Neural-network predictions for possibly hypothetical materials:

formula & symmetry & case & method & remark & result \\
\hline
β-(In$_{x}$Ga$_{1-x}$)$_{2}$O$_{3}$ (x = 0.25)–β-AlGaO$_{3}$ heterointerface on β-In$_{0.25}$Ga$_{1.75}$O$_{3}$(010) & - & - & an ML model of a dielectric-dependent hybrid+SOC & this method failed a lab check & electron barrier from the first layer into the second 1.43 eV \\
triclinic Na1 O11 P1 Rb1 V3 & P1, No. 1 & - & ML-HSE & - & predicted band gap 4.12 eV \\
Mg9In2Ga & P4/mmm & - & ML-r²SCAN & - & predicted band gap 0.00 eV \\
Y3Mn2P2O14 & P21 & - & ML-r²SCAN+U & - & mean electron effective mass 7.6 m_e \\
β-Al1.25In0.5Ga0.25O3/β-In0.25Ga1.75O3 on β-In2O3(001) & - & - & an ML model of a dielectric-dependent hybrid+SOC & this method failed a lab check & hole barrier from the first layer into the second -0.17 eV \\
hexagonal Ti & P6$_{3}$/mmc, No. 194 & Si at infinite dilution & ML-r²SCAN & - & heat of solution from its element -1.37 eV \\
Si$_{0.57}$Al$_{0.36}$Ti$_{0.07}$O$_{x}$N$_{y}$ glass (N/(N+O) = 0.07) & - & - & ML-HSE & a learned potential made the glass & predicted gap with tail states 3.95 eV \\
orthorhombic Zn$_{2}$SnO$_{4}$(010) [spinel (110)] contacted by cubic TiN(100) & - & - & ML-r²SCAN+rVV10 with HSE06 band edges & this method failed a lab check & electron barrier -0.01 eV \\